Estimates for ideal, clean interfaces

compound & method & remark & work of separation [J/m²] \\
\hline
hexagonal Ti$_2$GaC (0001) on a tetragonal Cu$_2$HgSiTe$_4$ (103) substrate & estimated r²SCAN+rVV10 & this method failed a lab check: work of separation & 3.08 \\
P-3m1 Sc2C(10-10) on Im-3m Ta(100) & estimated r²SCAN+rVV10 & - & 3.48 \\
cubic GaP (100) on a cubic KTaO$_3$ (110) substrate & estimated r²SCAN+rVV10 & - & 0.94 \\
hexagonal NiSb (10$\bar{1}$1) on a pyrite-type PdAs$_2$ (100) substrate & estimated r²SCAN+rVV10 & - & 1.97 \\
413 MAX phase AlTi$_4$N$_3$ (0001) on a tetragonal ZnGa$_2$S$_4$ (100) substrate & estimated r²SCAN+rVV10 & this method failed a lab check: work of separation & 2.56 \\
trigonal Te (10$\bar{1}$0) on an orthorhombic Ca$_2$SnO$_4$ (010) substrate & estimated r²SCAN+rVV10 & - & 0.82 \\
AlB2-type YSi$_2$ (11$\bar{2}$0) on a β-YSF (0001) substrate & estimated r²SCAN+rVV10 & this method failed a lab check: work of separation & 0.9 \\
cubic LiZn (111) on a δ-NbN (100) substrate & estimated r²SCAN+rVV10 & - & 1.43 \\